Task: estimate the ML-DFT-r2SCAN result for a (001)-oriented Cs2Hf2O5 surface (#12).
Answer: ionisation energy 4.46 eV

Task: estimate the ML-DFT-r2SCAN result for a (102)-oriented Y2ThSiON4 surface (#140).
Answer: ionisation energy 4.27 eV

Q: What does ML-DFT-r2SCAN give for a (100)-oriented ZnSc2O4 surface (#64)?
A: The ionisation energy is 6.33 eV.

Task: estimate the ML-DFT-r2SCAN result for the (10-1) surface of ZnSrF4 (P-1).
Answer: ionisation energy 7.72 eV

Task: estimate the ML-r2SCAN+rVV10 result for a (15-2)-oriented Cs3K3Ge3S2O4 surface (#15).
Answer: ionisation energy 2.84 eV

Q: What does ML-DFT-r2SCAN give for a (010)-oriented C10H20N2O8 surface (#7)?
A: The ionisation energy is 6.06 eV.

Task: estimate the ML-DFT-r2SCAN result for the (010) surface of Cd2Si3Sn5Au6N16 (Pc).
Answer: ionisation energy 5.04 eV

Q: What does ML-DFT-r2SCAN give for the (010) surface of Ca2CoAlO5 (Ima2)?
A: The ionisation energy is 5.42 eV.

Q: What does ML-r2SCAN+rVV10 give for a (001)-oriented KMgP2S6 surface (#14)?
A: The ionisation energy is 5.98 eV.

Task: estimate the ML-DFT-r2SCAN result for a (001)-oriented Ba2B10O17 surface (#2).
Answer: ionisation energy 6.57 eV

Q: What does ML-DFT-r2SCAN give for the (100) surface of CePO4 (I41/amd)?
A: The ionisation energy is 4.71 eV.

Task: estimate the ML-DFT-r2SCAN result for the (152) surface of InGa2Se4 (Imm2).
Answer: ionisation energy 5.88 eV